Estimates, from a fitted model

For each compound: ML-estimated thermal conductivity [W/m·K]; ML-estimated formation enthalpy [eV/atom]; ML-estimated atomic volume [Å³]; ML-estimated modulus of rigidity [GPa]; ML-estimated Debye temperature [kelvin]
sodium lithium silver selenide (Na0.7Li0.3Ag5Se3) 0.238 -0.33 21.4 13.2 160
sodium potassium cadmium antimonide (Na0.8K0.2CdSb) 0.96 -0.39 28.2 12.8 170
vanadium arsenide (VAs3) 4.46 -0.30 17.00 70 380
platinum rhodium fluoride (Pt0.94Rh0.06F4) [Fdd2] 2.45 -1.43 12.87 15.6 210
samarium vanadium oxide (Sm3VO7) [Fm-3m] 1.29 -3.47 13.62 65 410
Re3Se3.2S0.8Cl [P-1] 1.10 -0.54 22.5 17.3 170